Approximate values: calculated results with some random noise added.

Approximate r2SCAN with HSE06 band edges puts the hole barrier for the MgPd/AlN(000-1) interface (remark: this method failed its lab check) at about 3.05 eV.
Result for the VB2(10-11) [P6/mmm]/Bi2Te2S(0001) [R-3m] contact (remark: this method failed a lab check: a barrier's change between two metals on one substrate), approximate r2SCAN+rVV10 with HSE06 band edges level, hole barrier: 0.86 eV.
Within approximate r2SCAN with HSE06 band edges, the hole barrier for Ho on GaSb(001) (remark: this method failed a lab check: a barrier's change between two contacts on one III–V crystal; this method failed a lab check: a barrier's change between two nitrides or other such compounds on Si or Ge; 4f levels left out) comes to about 0.9 eV.
Within approximate r2SCAN with HSE06 band edges, the hole barrier for PdCoO2 on Si(110) (remark: this method failed its lab check) comes to 0.85 eV.
We report the approximate r2SCAN with HSE06 band edges hole barrier for the PdSb/Si(111) interface (remark: this method failed its lab check) as 0.53 eV.
At the approximate r2SCAN with hybrid band edges level, the hole barrier for amorphous Zn0.9Al0.1O1.05 on GaN (remark: a learned potential made the glass) is about 0.7 eV.
What does approximate r2SCAN with HSE06 band edges give for the hole barrier of the Ta5B6/N-terminated diamond(001) interface (remark: this method failed its lab check)? about 1.83 eV.
The short answer is that the approximate r2SCAN+rVV10 with HSE06 band edges hole barrier for the HoTl(100) [Pm-3m]/KI(100) [Fm-3m] contact (remark: this method failed a lab check: a barrier's change between two metals on one substrate; 4f levels left out) is about 3.8 eV.
As for the In(101) [I4/mmm]/NbO2(100) [I4_1/a] contact (remark: this method failed a lab check: a barrier's change between two metals on one substrate), the hole barrier with approximate r2SCAN+rVV10 with HSE06 band edges comes out at 1.11 eV.
With approximate r2SCAN with HSE06 band edges, the hole barrier for the Nb3Au/H-terminated diamond(110) interface (remark: this method failed its lab check) is 0.56 eV.
The approximate r2SCAN with HSE06 band edges number for the hole barrier of the NbAu2/GaAs(110) interface (remark: this method failed its lab check) is about 0.8 eV.
Here the hole barrier for the Ta/Ge(110) interface (remark: this method failed a lab check: a barrier's change between two contacts on one III–V crystal; this method failed a lab check: a barrier's change between two nitrides or other such compounds on Si or Ge) is given by approximate r2SCAN with HSE06 band edges as 0.01 eV.
As for a-HfTiO4 in contact with GaP (remark: a learned potential made the glass; this method failed its lab check), the hole barrier with approximate r2SCAN with hybrid band edges comes out at about 2.10 eV.
